Machine-learning estimates, not calculations

[ML-predicted HSE06] monoclinic Ga2O3, Zn_Ga-Cl_i pair (remark: shallow levels aren't counted): transition level below conduction band (0/-1) = 0.9 eV